Machine-learning estimates, not calculations

| crystal | symmetry | case | functional | remark | result |
|---|---|---|---|---|---|
| beta-Si3N4 | - | Cr interstitial next to Mg on the Si site | surrogate HSE06 | - | binding energy (positive = bound) for Mg_Si⁻ + Cr_i²⁺ → (Mg_Si-Cr_i)⁺ 2.78 eV |
| wurtzite BeO | - | diffusion of interstitial Zr, charge state +2 | ML-predicted r2SCAN | - | migration barrier 2.03 eV |
| rutile SnO2 | - | Nb on the Sn site next to Mg on the Sn site | ML-estimated HSE06 | shallow levels aren't counted | (+/0) thermodynamic transition level below the conduction band edge 2.33 eV |
| CaF2 | Fm-3m | Te on F's site next to interstitial Cl | ML-HSE06 | shallow levels aren't counted | (2+/+) thermodynamic transition level above the valence band edge 2.78 eV |
| zincblende ZnTe | - | Nb on the Zn site next to Na on the Zn site | ML-estimated HSE06 | - | binding energy (positive = bound) for Na_Zn⁻ + Nb_Zn⁻ → (Na_Zn-Nb_Zn)²⁻ -0.27 eV |
| ferroelectric orthorhombic HfO2 | - | Ti on the Hf site next to Nb on the Hf site | ML-HSE06 | - | binding energy (positive = bound) for Nb_Hf⁻ + Ti_Hf²⁻ → (Nb_Hf-Ti_Hf)³⁻ -0.17 eV |
| diamond cubic Si | Fd-3m | H interstitial next to a F interstitial | ML-estimated HSE06 | - | binding energy (positive = bound) for n-type limit, EF = Ec 0.89 eV |
| wurtzite AlN | P63mc | P on N's site next to Y on Al's site | ML-predicted HSE06 | shallow levels aren't counted | (2+/+) thermodynamic transition level below the conduction band edge 4.69 eV |
| rhombohedral LaAlO3 | - | diffusion of interstitial Si, charge state +4 | ML-estimated r2SCAN | - | migration barrier 2.24 eV |
| CuAu-I ordered InGaAs2 | P-4m2 | Hf on Ga's site next to a vacancy of As, an ordered alloy | ML-predicted HSE06 | - | binding energy (positive = bound) for neutral pair from neutral constituents 0.27 eV |
| hexagonal La2O3 | - | P on the La site next to Mg on the La site | estimated HSE06 | - | binding energy (positive = bound) for neutral pair from neutral constituents 2.8 eV |
| ordered zincblende SiGe | - | diffusion of interstitial C, charge state -2 | ML-predicted r2SCAN | - | migration barrier 0.84 eV |